Machine-learning estimates, not calculations

estimated r²SCAN+rVV10 run on TaNi3(001) on a Li3As(10-10) substrate (remark: this method failed a lab check: work of separation) finished: work of separation = 1.73 J/m²
estimated r²SCAN+rVV10 run on YB2(11-20) on a V(100) substrate finished: work of separation = 3.43 J/m²
estimated r²SCAN+rVV10 run on V(100) on a Pb(100) substrate finished: work of separation = 2.11 J/m²
estimated r²SCAN+rVV10 run on P63/mcm Zr5Si3(10-10) on P21/c Sr2B2O5(001) (remark: this method failed a lab check: work of separation) finished: work of separation = 1.63 J/m²
estimated r²SCAN+rVV10 run on Im-3m Cr(100) on Fm-3m NdSe(100) finished: work of separation = 1.62 J/m²
estimated r²SCAN+rVV10 run on Ti2AlC(0001) on a LaSb(100) substrate finished: work of separation = 2.32 J/m²
estimated r²SCAN+rVV10 run on Na(100) on a Sn(110) substrate finished: work of separation = 1.09 J/m²
estimated r²SCAN+rVV10 run on Im-3m V(110) on R-3c LaAlO3(10-14) (remark: this method failed a lab check: work of separation) finished: work of separation = 2.27 J/m²
estimated r²SCAN+rVV10 run on Pd2B(010) on a BaSnO3(100) substrate (remark: this method failed a lab check: work of separation) finished: work of separation = 1.45 J/m²
estimated r²SCAN+rVV10 run on I4/m Nb4N5(001) on P63mc CdS(11-20) (remark: this method failed a lab check: work of separation) finished: work of separation = 1.06 J/m²
estimated r²SCAN+rVV10 run on ScB12(110) on a NbSb2(20-1) substrate finished: work of separation = 2 J/m²
estimated r²SCAN+rVV10 run on P4/nmm HfSiS(001) on P41212 TeO2(100) (remark: this method failed a lab check: work of separation) finished: work of separation = 0.24 J/m²
estimated r²SCAN+rVV10 run on Ti3SiC2(0001) on an InSe(0001) [P-6m2] substrate (remark: this method failed a lab check: work of separation) finished: work of separation = 2.43 J/m²
estimated r²SCAN+rVV10 run on P63/mmc Ta2GaC(0001) on Pnma GdGaO3(001) (remark: this method failed a lab check: work of separation) finished: work of separation = 2.91 J/m²
estimated r²SCAN+rVV10 run on K2Se3(010) on a SrO2(001) substrate finished: work of separation = 0.39 J/m²
estimated r²SCAN+rVV10 run on HfW2(110) on a Ni3Se2(01-12) substrate finished: work of separation = 3.81 J/m²
estimated r²SCAN+rVV10 run on AgMg(110)/Mo-terminated Mo3Si(001) (A15 type) stack (remark: this method has passed no lab check, and failed one on pairs that react) finished: work of separation = 2.3 J/m²
estimated r²SCAN+rVV10 run on ZnO(0001)B on a Th3N4(0001) substrate finished: work of separation = 1.89 J/m²
estimated r²SCAN+rVV10 run on P63/mmc Ho(0001) on Pnma CuSbS2(001) (remark: this method failed a lab check: work of separation) finished: work of separation = 3.37 J/m²
estimated r²SCAN+rVV10 run on Bi(0001) on a Zr5Si3(10-11) substrate finished: work of separation = 1.58 J/m²
estimated r²SCAN+rVV10 run on Im-3m Na(110) on P63/mmc AuSn(10-10) finished: work of separation = 1.37 J/m²
estimated r²SCAN+rVV10 run on IrGe(011) on a HfSi(001) substrate finished: work of separation = 2.72 J/m²
estimated r²SCAN+rVV10 run on P4/mmm K2PdCl4(201) on C2/m Ca3V2O8(100) finished: work of separation = 0.48 J/m²
estimated r²SCAN+rVV10 run on LaCuOS(001) on a NaF(100) substrate finished: work of separation = 0.45 J/m²
estimated r²SCAN+rVV10 run on Pnma Ni3B(010) on Fm-3m Rh(100) finished: work of separation = 5.01 J/m²
estimated r²SCAN+rVV10 run on I4/mcm CuAl2(211) on P42/mnm SnO2(101) (remark: this method failed a lab check: work of separation) finished: work of separation = 2.87 J/m²
estimated r²SCAN+rVV10 run on PbZrO3(001) on a ZnGa2Te4(100) substrate finished: work of separation = 0.4 J/m²
estimated r²SCAN+rVV10 run on Y2MoO6(100) on a Ca3Ti2O7(100) substrate finished: work of separation = 1.35 J/m²
estimated r²SCAN+rVV10 run on Al(001)/BaF2(110) (fluorite type) stack (remark: this method failed a lab check: a work of adhesion's change between two substrates) finished: work of separation = 0.45 J/m²
estimated r²SCAN+rVV10 run on LaRh(010) on a Ru2B3(10-11) substrate finished: work of separation = 3.1 J/m²
estimated r²SCAN+rVV10 run on Rh(111) on MoB2(01−12) (rhombohedral MoB2 structure) (remark: this method has passed no lab check, and failed one on pairs that react) finished: work of separation = 4.34 J/m²
estimated r²SCAN+rVV10 run on Fm-3m PaAs(100) on R-3m Sr3V2O8(0001) (remark: this method failed a lab check: work of separation) finished: work of separation = 0.87 J/m²